Rough figures, taken from calculations and perturbed at random.

The short answer is that the approximate HSE06 + SOC ΔE_v (In0.3125Al0.6875As0.3125Sb0.6875 relative to In0.6875Ga0.3125As) for In0.3125Al0.6875As0.3125Sb0.6875/InxGa1−xAs (x = 0.6875), coherently strained to (001)-oriented Al0.875Ga0.125Sb is about 0.22 eV.
For a system consisting of the fluorine interstitial adjacent to an antimony-for-silicon substitution in zincblende SiGe (F-43m, cubic, ordered alloy) (remark: F_i can rearrange into a lower defect), the approximate HSE06 hybrid DFT binding energy E_b (energy cost of separating the pair) for neutral pair from neutral constituents is 1.61 eV.
Note on a hafnium-for-aluminum substitution adjacent to a gallium-for-aluminum substitution in α-alumina (remark: some electrons of Ga_Al–Hf_Al(-3) may be the host's own; some electrons of Ga_Al(-2) may be the host's own): binding energy E_b (energy cost of separating the pair) for Ga(Al)^-2 + Hf(Al)^-1 -> (Ga(Al)–Hf(Al))^-3 with approximate r2SCAN meta-GGA is 1.03 eV.
For Au(i) migration in ordered ferroelectric HZO (Pc, monoclinic, singly negative) (remark: In r2SCAN a form with the displaced host atom further from the guest, or the host further rearranged, lies up to 0.1 eV below the lowest compact form), approximate r2SCAN meta-GGA gives the upper-bound migration energy E_m parallel to the (0 1 0) plane as about 1.35 eV.
For F on O's site next to Sr on Hf's site in monoclinic HfO2 (P21/c) (remark: the host may rearrange around F_O–Sr_Hf(+2); a lower state of F_O–Sr_Hf(+2) may be missing; the host may rearrange around F_O–Sr_Hf(+1)), approximate r2SCAN meta-GGA gives the transition level ε(+2/+1) measured from the VBM as -0.6 eV.
The approximate HSE06 hybrid DFT number for the metastable transition level ε(+2/+1) measured down from the CBM of Te vacancy in ZnTe (F-43m) (remark: v_Te can rearrange into a lower defect) is about 1.1 eV.
This section concerns the Sn-doped a-Ti0.33Si0.67/Si contact (sample 4, dopant on Si site 2 in plane 2, with 4 Si neighbors), whose electron barrier height shift in approximate r²SCAN (VASP, unrelaxed, k points: 4, spin orbit: False) is about -0.1 eV.
The approximate HSE06 + SOC result for the energy change on segregation from the bulk of the Sn-doped a-Ti0.50Ge0.50/Ge contact (sample 2, dopant on Ge site 1 in plane 3, with 4 Ge neighbors) is about -0.06 eV.
Note on the Ru host with Ir solute at T = 900 K: E_seg,min with approximate r2SCAN meta-GGA is -0.2 eV.
Question: For the arsenic–vacancy pair moving on the silicon sublattice in fluorite-type nickel disilicide (Fm-3m, cubic), what is the max. E_TS over solute jumps in approximate r2SCAN meta-GGA? Answer: about 1.3 eV.
For a system consisting of C(i) migration in ordered ferroelectric HZO (Pc, monoclinic, doubly negative), the approximate r2SCAN meta-GGA upper bound to the energy barrier for migration in three dimensions is about 2.10 eV.
The approximate HSE06 hybrid DFT number for the partition energy ΔE_part (Si0.75Ge0.25 − Si) of Al in place of Ge or Si at the interface of Si0.75Ge0.25 on Si(110) (1.19×10¹⁴ per cm²) (remark: the alloy is an ordered stand-in) is about -0.2 eV.
